Neural-network predictions for known or invented materials (not simulated directly).

Q: What does ML-r²SCAN+rVV10 with HSE06 band edges give for Se on Sb's site in GaAl4Sb5 (space group Imm2) (in the growth that favours it most) (remark: further charges may be stable)?
A: The formation energy with Fermi level in mid gap is 0.89 eV.

Task: estimate the ML model of the study of a defect (r²SCAN+rVV10, against HSE06's band edges) result for a selenium dopant on a bromine site in Li2PdBr4 (lithium tetrabromopalladate) (space group Cmce, #64) (remark: further charges may be stable).
Answer: defect's formation energy in mid-gap, under the growth that favours it 1.75 eV

Task: estimate the ML model of the study of a defect (r²SCAN, against HSE06's band edges) result for Sb on Ti's site in CaTi6NiO15 (space group C2/m) (remark: further charges may be stable).
Answer: defect's formation energy in mid-gap, under the growth that favours it -0.35 eV

Q: What does an ML model of the study of a defect (r²SCAN, against HSE06's band edges) give for a silver interstitial in ZnO (zinc monoxide) (space group P6_3mc, #186) (remark: further charges may be stable)?
A: The defect's formation energy in mid-gap, under the growth that favours it is 3.14 eV.

Q: What does an ML model of the study of a defect (r²SCAN+rVV10, against HSE06's band edges) give for an oxygen interstitial in GeS (germanium(II) sulfide) (space group P2/c, #13) (remark: further charges may be stable)?
A: The defect's formation energy in mid-gap, under the growth that favours it is 1.12 eV.

Q: What does an ML model of the study of a defect (r²SCAN, against HSE06's band edges) give for a hydrogen interstitial in PtSi64 (space group R-3m, #166) (remark: further charges may be stable)?
A: The defect's formation energy in mid-gap, under the growth that favours it is 1.52 eV.

Task: estimate the ML-r²SCAN with HSE06 band edges result for a hydrogen interstitial in B (elemental boron) (space group Pnnm, #58) (Δμ at the growth limit of lowest defect ΔHf) (remark: further charges may be stable).
Answer: formation energy with Fermi level in mid gap 1.78 eV

Task: estimate the ML-r²SCAN with HSE06 band edges result for a niobium dopant on a hafnium site in CaHfSi3O9 (space group P-6c2, #188) (Δμ at the growth limit of lowest defect ΔHf) (remark: further charges may be stable).
Answer: formation energy with Fermi level in mid gap 0.44 eV

Q: What does ML-r²SCAN+rVV10 with HSE06 band edges give for a phosphorus dopant on a sulfur site in BaMnSc2S5 (space group Cmcm, #63) (Δμ at the growth limit of lowest defect ΔHf) (remark: further charges may be stable)?
A: The formation energy with Fermi level in mid gap is 1.45 eV.

Task: estimate the ML-r²SCAN with HSE06 band edges result for a platinum dopant on an arsenic site in Cu6Hg3As4S12 (space group R3, #146) (Δμ at the growth limit of lowest defect ΔHf) (remark: further charges may be stable).
Answer: formation energy with Fermi level in mid gap 1.86 eV

Q: What does ML-r²SCAN with HSE06 band edges give for a selenium vacancy in Li2ZnGeSe4 (space group I-4, #82) (Δμ at the growth limit of lowest defect ΔHf) (remark: further charges may be stable)?
A: The formation energy with Fermi level in mid gap is 1.82 eV.

Q: What does an ML model of the study of a defect (r²SCAN, against HSE06's band edges) give for a hydrogen interstitial in CaGeO3 (calcium metagermanate) (space group Pnma, #62) (remark: further charges may be stable)?
A: The defect's formation energy in mid-gap, under the growth that favours it is 0.50 eV.

Task: estimate the ML-r²SCAN with HSE06 band edges result for a silicon vacancy in SiB2P4 (space group I-4, #82) (Δμ at the growth limit of lowest defect ΔHf) (remark: further charges may be stable).
Answer: formation energy with Fermi level in mid gap 2.73 eV

Task: estimate the ML-r²SCAN+rVV10 with HSE06 band edges result for a tungsten vacancy in Li2WSe4 (space group I-42m, #121) (Δμ at the growth limit of lowest defect ΔHf) (remark: further charges may be stable).
Answer: formation energy with Fermi level in mid gap 2.20 eV

Q: What does ML-r²SCAN with HSE06 band edges give for a nitrogen dopant on a selenium site in RhSbSe (space group P2_13, #198) (Δμ at the growth limit of lowest defect ΔHf) (remark: further charges may be stable)?
A: The formation energy with Fermi level in mid gap is 3.83 eV.

Q: What does ML-r²SCAN+rVV10 with HSE06 band edges give for a nickel dopant on a magnesium site in BaMg2Sb2 (space group P-3m1, #164) (Δμ at the growth limit of lowest defect ΔHf) (remark: further charges may be stable)?
A: The formation energy with Fermi level in mid gap is 1.49 eV.